# Machine-learning estimates for possibly hypothetical materials (not calculations)

ML-DFT-r2SCAN predicts that the (310) Sr2Bi2ZnSn3O12 surface in I-4 has a surface formation energy of 1.0 J/m^2.

ML-DFT-r2SCAN gives Cu5BN in P-1 a ρ(300 K) of 16 μΩ-cm.

ML-r2SCAN+rVV10 gives Mo(110) on ZrO2(001) (tetragonal zirconia structure) (remark: this method failed a lab check) a reversible work per unit area to separate the interface into two free surfaces of 2.2 J/m^2.

ML-HSE06 + SOC predicts that an InAsP (P fraction 0.0625)/AlGaSb (Al fraction 0.3125) heterostructure grown on InAs(001) (remark: this method failed a lab check) has a VBO (InAs0.9375P0.0625 − Al0.3125Ga0.6875Sb) of -0.5 eV.

ML-r2SCAN+rVV10 predicts that a neutral missing S atom in Mn2RhS4 in P4122 (μ_S at the S-rich limit) has a defect formation enthalpy ΔHf of 2.4 eV.

ML-r2SCAN+rVV10 gives monolayer BiOI on VN(100) an unrelaxed work of separation W_sep of 0.4 J/m^2.

ML-r2SCAN+rVV10 with HSE06 band edges predicts that F-43m CuCl(110) on Pnma Bi2S3(100) has a VBO (CuCl − Bi2S3) of 1.0 eV.

ML-HSE06 + SOC gives an InAlN (In fraction 0.375)/AlGaN (Al fraction 0.25) heterostructure grown on AlN(0001) (remark: this method failed a lab check) a VBO (In0.375Al0.625N − Al0.25Ga0.75N) of 0.3 eV.

ML-DFT-r2SCAN predicts that the (10-14) surface of Pb3Nb4O13 in R3m has an E_vac − E_VBM of 6.2 eV.

an ML model of a dielectric-dependent hybrid + SOC predicts that BaHf0.5Ge0.5O3/Ca0.5Pb0.5Sn0.5Ti0.5O3 on KTaO3(001) (remark: this method failed a lab check) has a CBO (Ca0.5Pb0.5Sn0.5Ti0.5O3 − BaHf0.5Ge0.5O3) of -1.7 eV.

ML-HSE06 on a learned potential's paths predicts that Ga(i) migration in GaPN4 in C2/m (ion charge: 3, path: the easiest) has a diffusion barrier of 1.0 eV.

ML-DFT-r2SCAN predicts that CaO2 in Pna21 (remark: without LO-TO splitting) has an ω_max(Γ) of 887 cm-1.

ML-r2SCAN+rVV10 gives CaMoO4(001) (scheelite type) covered by Ag(001) (remark: this method failed a lab check) a reversible work per unit area to separate the interface into two free surfaces of 0.5 J/m^2.

ML-DFT-r2SCAN predicts that Gd2Zn(SO4)2(TeO3)2 in P-1 (remark: without LO-TO splitting) has an ω_max(Γ) of 1156 cm-1.

ML-DFT-r2SCAN gives Zn4Cu9Mo4O18 in P21/c a plasma energy of 0.8 eV.

ML-DFT-r2SCAN gives CuCo2Si2 in P4/mbm a plasma energy of 3.8 eV.

ML-r2SCAN+rVV10 predicts that cubic SrN2O6(100) covered by cubic Ag(100) (remark: this method failed a lab check) has a work per unit area to separate the interface into two free surfaces of 0.3 J/m^2.

ML-r2SCAN+rVV10 predicts that the (20-1) P4Se3U6 surface in P21/m has a surface formation energy of 1.0 J/m^2.

ML-DFT-r2SCAN predicts that nitrogen in molybdenum at 800 K has a ΔG_seg at grain boundaries of -2.1 eV.

ML-r2SCAN+rVV10 predicts that rhombohedral MgAl2Se4(0001) covered by monoclinic V2O5(001) (remark: this method failed a lab check) has a work per unit area to separate the interface into two free surfaces of 0.3 J/m^2.

ML-r2SCAN+rVV10 predicts that Ca2PbSnSe4 in Imm2 has a formation energy per atom of -1.4 eV/atom.

ML-r2SCAN, without spin-orbit coupling, over all directions predicts that La2O3 in P-1 has a me* of 1.1 m0.

ML-r2SCAN+rVV10 predicts that non-crystalline Si0.95Hf0.05O2 (remark: a learned potential made the glass) has an energy of formation ΔEf of -3.0 eV/atom.

ML-r2SCAN+rVV10 with HSE06 band edges predicts that Al2O3(100) (β-gallia structure) covered by Rh(111) has a φBn of 3.0 eV.